Q: What does ML-r²SCAN give for Yb2SiO4(CO3) [P-1]?
A: The hole effective mass is 10 m_e.

Task: estimate the ML-r2SCAN+rVV10 result for rhombohedral CdZrO₃ (cadmium zirconate) [R-3].
Answer: hole effective mass 2.5 m_e

Task: estimate the ML-r2SCAN+rVV10 result for rhombohedral Ge₄Te₃Se [R3m].
Answer: hole effective mass 0.18 m_e

Q: What does ML-r²SCAN give for orthorhombic Cd₃Zn₃Be₄O₁₀ [Cmcm]?
A: The hole effective mass is 2.2 m_e.

Task: estimate the ML-r²SCAN result for monoclinic CsYCaSe₃ [C2/m].
Answer: hole effective mass 0.9 m_e

Q: What does ML-r2SCAN+rVV10 give for KNa2YAtCl9 [P-3m1]?
A: The hole effective mass is 9 m_e.

Task: estimate the ML-r2SCAN+rVV10 result for C4H5ON2I [P-1].
Answer: hole effective mass 4 m_e

Q: What does ML-r²SCAN give for SrSO4 [P21/c]?
A: The hole effective mass is 9 m_e.

Task: estimate the ML-r²SCAN result for NaNpAs4S3 [R-3m].
Answer: hole effective mass 4 m_e

Q: What does ML-r²SCAN give for tetragonal Cr₂LiYO₈ [I-4]?
A: The hole effective mass is 4 m_e.

Task: estimate the ML-r²SCAN result for orthorhombic NiBaS₂ [Cmcm].
Answer: hole effective mass 1.7 m_e

Q: What does ML-r2SCAN+rVV10 give for monoclinic Si₂TeS₃ [P2₁/c]?
A: The hole effective mass is 2.0 m_e.

Task: estimate the ML-r²SCAN result for monoclinic ZrSc₂Rb₂S₆ [C2/m].
Answer: hole effective mass 0.7 m_e

Task: estimate the ML-r2SCAN+U result for FeCr2V3(AsO4)6 [P1].
Answer: hole effective mass 21 m_e

Task: estimate the ML-r2SCAN+rVV10, averaged at 300 K result for cubic Al₆Zn₄O₁₂Te [I-43m].
Answer: avg. m_h* 13 m_e

Q: What does ML-r2SCAN+rVV10 give for RbLiSc2SnO6 [P63/mmc]?
A: The hole effective mass is 2.8 m_e.

Task: estimate the ML-r2SCAN+rVV10 result for rhombohedral Sr₆AsP₃ [R3].
Answer: hole effective mass 4 m_e

Task: estimate the ML-r²SCAN result for PbBr2·2H2O [C2/c].
Answer: hole effective mass 1.6 m_e

Task: estimate the ML-r2SCAN+U result for Ra2MnWO6 [Fm-3m].
Answer: hole effective mass 5 m_e

Q: What does ML-r2SCAN+rVV10 give for monoclinic NaRbTe₅ [Cm]?
A: The hole effective mass is 0.32 m_e.

Q: What does ML-r²SCAN give for Nd6CuW2O13Cl5 [P-1]?
A: The hole effective mass is 12 m_e.

Task: estimate the ML-r2SCAN+rVV10 result for orthorhombic SrBa₃Te₄ [Cmmm].
Answer: hole effective mass 0.7 m_e

Q: What does ML-r2SCAN+rVV10 give for P5H9N5 [C2]?
A: The hole effective mass is 2.9 m_e.

Task: estimate the ML-r2SCAN+rVV10 result for monoclinic C₁₆H₃₂N₂O₉ [C2].
Answer: hole effective mass 12 m_e

Q: What does ML-r²SCAN give for tetragonal Mg₂NH [I4₁/amd]?
A: The hole effective mass is 1.6 m_e.

Task: estimate the ML-r2SCAN+rVV10 result for triclinic B₁₀H₁₀O₃ [P-1].
Answer: hole effective mass 9 m_e

Q: What does ML-r2SCAN+U give for monoclinic AuCuNa₂O₄ [P2/m]?
A: The hole effective mass is 2.2 m_e.

Task: estimate the ML-r2SCAN+rVV10 result for orthorhombic Ga₁₂Ba₁₅Te₈Se₂₁S₄ [Pbcm].
Answer: hole effective mass 1.6 m_e

Q: What does ML-r2SCAN+U give for monoclinic Co₄AlSr₆SbO₁₆ [P2₁/m]?
A: The hole effective mass is 2.5 m_e.

Task: estimate the ML-r2SCAN+rVV10 result for orthorhombic C₁₀H₁₈O₆ [Pmmm].
Answer: hole effective mass 5 m_e

Task: estimate the ML-r2SCAN+rVV10 result for triclinic ZnF₆ [P-1].
Answer: hole effective mass 5 m_e

Q: What does ML-r²SCAN give for SrLiTeF [P4/nmm]?
A: The hole effective mass is 0.8 m_e.